The following values are all machine-learning estimates of the named functional's results, rather than calculations or measurements. Some random noise has been added.

System: the dopant-decorated vacancy In2GaV in diamond-cubic Ge (Fd-3m); functional: ML-estimated hybrid DFT (HSE06); total complex binding energy (summed formation energies of the neutral constituents minus that of the neutral cluster): 3.0 eV.
As for one tungsten atom in an interstitial position trapped by a vacancy decorated with one S on adjacent substitutional sites in Si (remark: all defects neutral), the stepwise interstitial binding energy with ML-estimated hybrid DFT (HSE06) comes out at 2.6 eV.
With the ML-estimated hybrid DFT (HSE06) functional, the binding energy (positive if they attract) (between neutral defects) for a defect pair of tungsten at the germanium position and vanadium at the germanium position in zinc blende SiGe (ordered alloy) works out to about 1.5 eV.
Note that the ML-estimated hybrid DFT (HSE06) binding energy (positive if they attract) (between neutral defects) for a nearest-neighbor Na_Ge–Ca_Ge pair in zinc-blende SiGe (ordered arrangement of the alloy atoms) is 2.8 eV.
